Surrogate-model predictions (not simulated directly)

[ML-r2SCAN+rVV10] NbVTh4 (C2/m): DOS(EF) = 1.11 per eV per atom